Learned estimates of DFT results for materials that may not exist (not calculations)

[ML-r2SCAN+rVV10] a-Si22.1B6.4P5O66.4 (remark: a learned potential made the glass): density ρ = 2.20 g/cm^3
[ML-r2SCAN+rVV10] a-Zn36.1W5.7Te1.7O56.5 (remark: a learned potential made the glass): density ρ = 5.98 g/cm^3